- Co2SbSe in P-6m2: ML-r²SCAN predicted bandgap 0.00 eV
- lithium manganese fluoride Li2MnF5 in C2/c, No. 15: ML-r²SCAN+U predicted bandgap 2.28 eV
- intermetallic Ca4PtAu in C2/c, No. 15: ML-r²SCAN predicted bandgap 0.00 eV
- intermetallic CaTa18In2Fe3 in R32, No. 155: ML-r²SCAN predicted bandgap 0.00 eV